Machine-learning estimates, not calculations

Compound & Symmetry & Case & Theory & Remark & Result \\
\hline
tetragonal SrTiO3 & I4/mcm & P on O's site next to Ta on Ti's site & surrogate HSE06 & - & E$_{bind}$ for neutral defects (positive if bound) 1.45 eV \\
wurtzite BeO & P6$_3$mc, No. 186 & vacancy-mediated sulfur diffusion on the oxygen sublattice, neutral charge state & ML-r²SCAN & - & migration barrier 5.62 eV \\
HfO$_2$ & Pca2$_1$, No. 29 & complex of a lithium interstitial defect and a substitutional aluminum impurity at the hafnium site & surrogate HSE06 & shallow levels aren't counted & (0/-1) defect level below the bottom of the conduction band 0.26 eV \\
zinc-blende GaAs & - & complex of a substitutional silicon impurity at the gallium site and a substitutional lithium impurity at the gallium site & ML-predicted HSE06 & - & E$_{bind}$ for Fermi energy at the valence band edge (positive if bound) 0.34 eV \\
ordered Hf$_{0.5}$Zr$_{0.5}$O$_2$ & Pc, No. 7 & complex of a zirconium monovacancy and a substitutional sodium impurity at the hafnium site, alloy in an ordered configuration & ML-HSE06 & shallow levels aren't counted & (-3/-4) defect level above the top of the valence band 2.18 eV \\
wurtzite AlN & - & complex of a nitrogen monovacancy and a substitutional potassium impurity at the aluminum site & ML-HSE06 & - & E$_{bind}$ for neutral defects (positive if bound) 6.32 eV \\
zinc-blende SiC & - & complex of a substitutional vanadium impurity at the carbon site and a substitutional boron impurity at the carbon site & estimated HSE06 & shallow levels aren't counted & (+2/+1) defect level below the bottom of the conduction band 1.97 eV \\
rock-salt MgO & - & complex of a vanadium interstitial defect and a substitutional zirconium impurity at the magnesium site & surrogate HSE06 & shallow levels aren't counted & (+4/+3) defect level above the top of the valence band 3.07 eV \\
2H-MoS$_2$ & P6$_3$/mmc, No. 194 & complex of a vanadium interstitial defect and a substitutional chlorine impurity at the sulfur site & ML-HSE06 & shallow levels aren't counted & (+3/+2) defect level above the top of the valence band 0.07 eV \\
wurtzite GaN & - & complex of a nitrogen monovacancy and a substitutional silicon impurity at the gallium site & ML-HSE06 & shallow levels aren't counted & (+1/0) defect level above the top of the valence band 2.63 eV \\
wurtzite ZnO & - & complex of a substitutional copper impurity at the zinc site and a substitutional silver impurity at the zinc site & ML-predicted HSE06 & - & E$_{bind}$ for Ag$_{Zn}^{×}$ + Cu$_{Zn}^{×}$ -> (Ag$_{Zn}$–Cu$_{Zn}$)$^{×}$ (positive if bound) 0.26 eV \\
zinc-blende GaSb & F$\bar{4}$3m, No. 216 & vacancy-mediated zirconium diffusion on the gallium sublattice, 2- charge state & estimated HSE06 & - & migration barrier 1.98 eV \\
tetragonal SnO & P4/nmm, No. 129 & interstitial niobium (Nb$_{i}$) diffusion, 2+ charge state & ML-estimated r²SCAN & - & migration barrier 1.18 eV \\
A-type La$_2$O$_3$ & - & complex of a substitutional indium impurity at the lanthanum site and a substitutional gallium impurity at the oxygen site & ML-predicted HSE06 & - & E$_{bind}$ for Ga$_{O}$′ + In$_{La}^{×}$ -> (Ga$_{O}$–In$_{La}$)′ (positive if bound) 1.25 eV \\
rhombohedral YOF & R$\bar{3}$m, No. 166 & interstitial beryllium (Be$_{i}$) diffusion, 2+ charge state & ML-HSE06 & - & migration barrier 1.36 eV \\
ceria (CeO$_2$) & Fm$\bar{3}$m, No. 225 & complex of a substitutional selenium impurity at the oxygen site and a substitutional scandium impurity at the cerium site & estimated HSE06 & shallow levels aren't counted & (+3/+1) defect level above the top of the valence band 1.22 eV \\
diamond cubic Si & Fd-3m & Ag on Si's site next to B on Si's site & estimated HSE06 & shallow levels aren't counted & (+1/0) defect level above the top of the valence band 0.08 eV \\
zinc-blende BAs & F$\bar{4}$3m, No. 216 & vacancy-mediated silver diffusion on the boron sublattice, 1+ charge state & surrogate r²SCAN & - & migration barrier 3.39 eV \\
ZnTe & F-43m & Si migration by the vacancy mechanism, zinc-blende, on Zn's site, paired with a vacancy of Zn, charge -2 & estimated r²SCAN & - & migration barrier 1.56 eV \\
α-quartz GeO2 & P3121 & Br on O's site next to Ga on Ge's site & ML-estimated HSE06 & shallow levels aren't counted & (+2/+1) defect level below the bottom of the conduction band 5.22 eV \\
zircon-type HfSiO$_4$ & - & complex of a substitutional nitrogen impurity at the oxygen site and a substitutional gallium impurity at the hafnium site & surrogate HSE06 & - & E$_{bind}$ for Ga$_{Hf}$′ + N$_{O}^{••}$ -> (Ga$_{Hf}$–N$_{O}$)$^{•}$ (positive if bound) 1.97 eV \\
C & Fd$\bar{3}$m, No. 227 & complex of a nickel interstitial defect and silicon on a lattice site & ML-HSE06 & shallow levels aren't counted & (0/-1) defect level above the top of the valence band 4.36 eV \\
sinoite (Si$_2$N$_2$O) & - & complex of silicon on the oxygen site and a substitutional barium impurity at the silicon site & ML-estimated HSE06 & - & E$_{bind}$ for Ba$_{Si}^{•}$ + Si$_{O}^{••}$ -> (Ba$_{Si}$–Si$_{O}$)$^{•••}$ (positive if bound) 6.6 eV \\
diamond-cubic Ge & Fd-3m & As on Ge's site next to Cl on Ge's site & surrogate HSE06 & - & E$_{bind}$ for As$_{Ge}^{•}$ + Cl$_{Ge}$′ -> (As$_{Ge}$–Cl$_{Ge}$)$^{×}$ (positive if bound) 1.33 eV \\